ML-DFT (r2SCAN) gives rhombohedral Al3Au3Ta2Se8 in R3m, #160 a directionally averaged lattice thermal conductivity κ_l at room temperature for a monoisotopic composition (Peierls–Boltzmann equation, r2SCAN) of 1.21 W/m·K. ML-DFT (r2SCAN) gives langasite-type Ca3Al3NbSi2O14 (T/K = 300) a lattice thermal conductivity without isotope scattering of 1.70 W/m·K. ML-DFT (r2SCAN) gives monoclinic Cs4MgP2 in P21/c, #14 (temperature: 300) a directionally averaged lattice thermal conductivity κ_l at room temperature for a monoisotopic composition (Peierls–Boltzmann equation, r2SCAN) of 0.39 W/m·K. ML-DFT (r2SCAN) gives rhombohedral Al2(CN2)3 in R-3c, #167 (T/K = 300) a lattice thermal conductivity without isotope scattering of 14.0 W/m·K. ML-DFT (r2SCAN) gives monoclinic ScS2 in C2/c, #15 (T/K = 300) a lattice thermal conductivity without isotope scattering of 6.3 W/m·K. ML-DFT (r2SCAN) gives rhombohedral K4YEr3Se8 in R-3m, #166 a directionally averaged lattice thermal conductivity κ_l at room temperature for a monoisotopic composition (Peierls–Boltzmann equation, r2SCAN) of 3.09 W/m·K. ML-r2SCAN+rVV10 gives triclinic Li2Ca3ZnCdP4 in P-1, #2 (temperature: 300) a directionally averaged lattice thermal conductivity κ_l at room temperature for a monoisotopic composition (Peierls–Boltzmann equation, r2SCAN) of 2.48 W/m·K. ML-r2SCAN+rVV10 predicts that monoclinic BiScS3 in P21/m, #11 has a directionally averaged lattice thermal conductivity κ_l at room temperature for a monoisotopic composition (Peierls–Boltzmann equation, r2SCAN) of 3.06 W/m·K. ML-r2SCAN+rVV10 gives cubic Mg15NiS16 in Im-3m, #229 a directionally averaged lattice thermal conductivity κ_l at room temperature for a monoisotopic composition (Peierls–Boltzmann equation, r2SCAN) of 9.7 W/m·K. ML-DFT (r2SCAN) gives rhombohedral GaGe2Si4P in R3m, #160 a directionally averaged lattice thermal conductivity κ_l at room temperature for a monoisotopic composition (Peierls–Boltzmann equation, r2SCAN) of 59 W/m·K. ML-DFT (r2SCAN) gives rhombohedral Mn3Te2RuO15 in R-3, #148 (T/K = 300) a lattice thermal conductivity without isotope scattering of 18.3 W/m·K. ML-r2SCAN+rVV10 gives Na2PbPuS4 in P2/m (at 300 K) a lattice thermal conductivity without isotope scattering of 1.89 W/m·K. ML-DFT (r2SCAN) gives Rb4Hf5O12 in P-3m1 a directionally averaged lattice thermal conductivity κ_l at room temperature for a monoisotopic composition (Peierls–Boltzmann equation, r2SCAN) of 5.0 W/m·K. ML-r2SCAN+U predicts that tetragonal Mg2RuO4 in P4122, #91 (T/K = 300) has a lattice thermal conductivity without isotope scattering of 18.3 W/m·K. ML-r2SCAN+U gives monoclinic K2MnO2 in Cm, #8 (T/K = 300) a lattice thermal conductivity without isotope scattering of 1.41 W/m·K. ML-r2SCAN+U gives tetragonal MnCr3Ge4O16 in I-4m2, #119 (T/K = 300) a lattice thermal conductivity without isotope scattering of 17.4 W/m·K.